The numbers that follow are not calculations or measurements: all are machine-learned estimates of what the specified method would give. Some random noise has been added.

For the 1NN complex of C at an interstitial site with one Li atom in place of a host Si atom in silicon, we find the ML-estimated HSE06 association energy (energy released on pairing, with all species neutral) to be about 3.44 eV.
The ML-estimated HSE06 number for the overall cluster binding energy (all species neutral, positive when more stable than the fully separated parts) of a vacant site bordered by two Be and two Zn in substitutional positions in silicon is 6.3 eV.
ML-estimated HSE06 puts the neutral binding energy (referenced to the two isolated neutral defects, positive if pairing is favoured) for a pair of adjacent defects in SiGe, ordered as zinc blende (the real alloy is random) comprising substitutional N on the Si site and an interstitial Co atom at about 1.5 eV.
In the case of a complex of H on a host lattice site and substitutional Cl on the Ge site at nearest-neighbour separation in germanium, the complex binding energy (sum of the two neutral formation energies minus that of the neutral pair) from ML-estimated HSE06 is 2.21 eV.
Checked the ML-estimated HSE06 overall binding energy for the vacancy-dopant cluster NTe2V in germanium (remark: all defects neutral) and got 6.2 eV.
With ML-estimated HSE06, the total binding energy (fully separated minus clustered, neutral charge states throughout) for the vacancy-centred In2SV cluster in Si is 6.10 eV.
Using ML-estimated HSE06, we find that the binding energy (drop in energy from two distant neutral defects to one neutral pair) for the Ru_Ge substitutional defect immediately neighbouring the Zn_i defect in germanium is 1.8 eV.
ML-estimated HSE06 defect-pair binding energy (all species neutral, positive for attraction) for As substituting for Si in the first coordination shell of a single Sr atom replacing Si in SiGe (F-43m): about 1.4 eV.
